- HfRu on GaSb(110): ML-DFT-r2SCAN interface energy E$_{int}$ 0.90 J/m^2
- IrGa on top of Si (110), with Sb segregation: ML-DFT-r2SCAN interface energy E$_{int}$ 0.12 J/m^2
- LaSi$_2$ on top of AlGaSb$_2$ (110): ML-DFT-r2SCAN interface energy E$_{int}$ 0.02 J/m^2
- AuGa$_2$ on top of F-terminated diamond (111): ML-DFT-r2SCAN interface energy E$_{int}$ -4.82 J/m^2